Machine-learning estimates, not calculations

| Formula | Case | Functional | Remark | Thermodynamic charge transition level (-1/-2) from the valence band [eV] |
|---|---|---|---|---|
| monoclinic HfO2 | interstitial Fe next to interstitial H | surrogate HSE06 | shallow levels aren't counted | 5.63 |